compound & method & result \\
\hline
P-3m1 Ag2F(01-11) on Fm-3m TiC(100) & ML-r²SCAN+rVV10 & work function difference (Ag$_2$F minus TiC) 0.09 eV \\
Pm-3m NdHg(100) on P6/mmm NbB2(10-11) & ML-r²SCAN+rVV10 & work function difference (NdHg minus NbB$_2$) -1.38 eV \\